Properties predicted by machine learning for possibly hypothetical materials (not calculations)

ML-r²SCAN+rVV10 run on CsSmAs2Se5 [Pnma, No. 62], temperature: 300 finished: mean κ_lat at 300 K with no phonon–isotope scattering (r2SCAN phonon BTE) = 0.7 W m⁻¹ K⁻¹
ML-r²SCAN+U run on NiHf2O5 [C2/m, No. 12], at T = 300 K finished: isotopically pure lattice thermal conductivity = 4 W m⁻¹ K⁻¹
ML-r²SCAN+U run on Sr3V2S8 [Cmce, No. 64], at T = 300 K finished: isotopically pure lattice thermal conductivity = 0.7 W m⁻¹ K⁻¹
ML-r2SCAN run on ZnGaHg3BS7 [P-31m, No. 162], at T = 300 K finished: isotopically pure lattice thermal conductivity = 0.7 W m⁻¹ K⁻¹